Rough figures, taken from calculations and perturbed at random

- HfO₂ in Pca2₁, Mg substitutional on Hf complexed with a Ta substitutional on Hf: approximate HSE (remark: the host may rearrange around Mg_Hf–Ta_Hf(+2); the host may rearrange around Mg_Hf–Ta_Hf(+1); a lower state of Mg_Hf–Ta_Hf(+2) may be missing) transition level above valence band (+2/+1) 0.29 eV